{"compound": "non-crystalline Si₀.₁₄As₀.₁₆Sb₀.₂₁S₀.₄₉", "method": "ML-HSE06", "remark": "a learned potential made the glass", "predicted gap without tail states [eV]": 2.28}
{"compound": "hexagonal AgRhSe₂", "space_group": "P6₃/mmc", "method": "ML-DD-r²SCANH with spin-orbit coupling", "predicted E_g [eV]": 0.92}
{"compound": "orthorhombic Be₄MnO₅", "space_group": "Cmc2₁", "system": "Sn incorporated on the Mn sublattice", "method": "an ML model of the study of a defect (r²SCAN, against HSE06's band edges)", "remark": "further charges may be stable", "defect formation enthalpy at mid-gap E_F under the growth conditions most favourable to the defect [eV]": 3.47}
{"compound": "film of Pna2₁ cadmium diphosphide (100) on P6₃/m silicon nitride (101̄0)", "method": "ML-r²SCAN+rVV10", "remark": "this method failed a lab check", "work of separation [J/m²]": 1.53}